Estimated by a model fitted to DFT

Within ML-predicted HSE06, the complex formed by S incorporated on the O sublattice and vanadium in an interstitial position in sapphire (aluminum oxide) is found to have an E_bind (positive means attraction) for neutral defects of 0.55 eV.